Estimates, from a fitted model

Columns: ML-estimated index of refraction; ML-estimated coefficient of thermal conductivity [W/(m K)]; ML-estimated melting point [K]; ML-estimated bulk modulus B [GPa]; ML-estimated enthalpy of formation [eV/at.]
Bi$_2$Cl$_{0.9}$I$_{0.1}$BrO$_2$ (#129) = 2.4, 0.85, 910, 47, -1.27
RbHgH$_4$Cl$_3$O$_2$ = 1.6, 0.60, 460, 16, -1.12
H2Se = 1.8, 4.19, 300, 7.9, -0.06
CoCs₄SiBr₃ = 1.9, 0.446, 780, 12, -1.25
InAs$_{0.27}$Sb$_{0.73}$ = 3.8, 6.3, 870, 50, -0.18
Ni(HSe)$_2$ = 2.9, 3.61, 780, 30, -0.22
KCaYbSb2S6 = 2.5, 0.96, 1200, 38, -1.28
CN$_2$Te$_2$S$_2$O$_3$F$_3$ = 1.9, 1.06, 440, 14, -0.76